A machine-learned model estimated all of the following values to approximate the stated functional; they are not calculations or measurements. Some random noise has been added.

The predicted energy of segregation (dopant at the optimal interface site minus dopant in the semiconductor) for an extra Mo atom between lattice sites at the interface of amorphous Lu0.8Ti0.2O1.6 on Si(001) (remark: an idealized interface; a learned potential made the glass), using ML-r2SCAN, is 0.3 eV.
In this work, the segregation energy (energy change on moving the dopant from inside the semiconductor to its most stable interface site) for one Mo atom in an interstitial position sitting between the Ta5B6 film and the Si(110) surface (remark: an idealized interface) at the ML-r2SCAN level is -1.3 eV.
We consider Au at an interstitial site at the interface between Pd2Ge and SiGe(001) (remark: an idealized interface), for which the ML-r2SCAN segregation energy per atom (most stable interface position minus a position inside the semiconductor) is about -2.7 eV.
Estimated interface segregation energy (referenced to the dopant inside the semiconductor, negative if the best interface site attracts it) for interstitial Ta at the buried interface of V3Ge-covered Si(110) (remark: an idealized interface) (ML-r2SCAN): -2.8 eV.
With ML-r2SCAN, the segregation energy (best interface site versus semiconductor bulk, negative values favour pile-up) for Zr3In (relaxed from COD 1539279) on Si(001) with P substituting for Si at the interface (remark: an idealized interface) is -1.0 eV.
The ML-r2SCAN data give the segregation energy (best interface site versus semiconductor bulk, negative values favour pile-up) for substitutional Zn at the interface of YGe on Si(110) (remark: an idealized interface) as about -1.7 eV.
Checked the ML-r2SCAN best-site segregation energy (interface minus semiconductor interior) for substitutional Be at the Si(110) face beneath a layer of Pb (remark: an idealized interface) and got -1.3 eV.
